Machine-learning estimates for real and hypothetical materials (not simulated directly)

compound & functional & remark & result \\
\hline
CdS/AlGaSb (Al content 6.25%) heterojunction, coherently strained to (110)-oriented GaSb & ML-HSE06 + SOC & this method failed a lab check & conduction band offset (Al$_{0.0625}$Ga$_{0.9375}$Sb relative to CdS) 0.7 eV \\
Si/AlGaAs (Al content 93.75%) heterojunction, coherently strained to (110)-oriented Si$_{0.75}$Ge$_{0.25}$ & ML-HSE06 + SOC & this method failed a lab check & conduction band offset (Al$_{0.9375}$Ga$_{0.0625}$As relative to Si) 0.2 eV \\
Zn$_{0.75}$Cd$_{0.25}$S$_{0.625}$Te$_{0.375}$/In$_{0.3125}$Al$_{0.6875}$As$_{0.5}$Sb$_{0.5}$ heterojunction, coherently strained to (001)-oriented In$_{0.125}$Al$_{0.875}$As & ML-HSE06 + SOC & this method failed a lab check & conduction band offset (In$_{0.3125}$Al$_{0.6875}$As$_{0.5}$Sb$_{0.5}$ relative to Zn$_{0.75}$Cd$_{0.25}$S$_{0.625}$Te$_{0.375}$) 0.3 eV \\
ZnSe/GaAsP (P content 12.5%) heterojunction, coherently strained to (110)-oriented Zn$_{0.25}$Mg$_{0.75}$S & ML-HSE06 + SOC & this method failed a lab check & conduction band offset (GaAs$_{0.875}$P$_{0.125}$ relative to ZnSe) 0.0 eV \\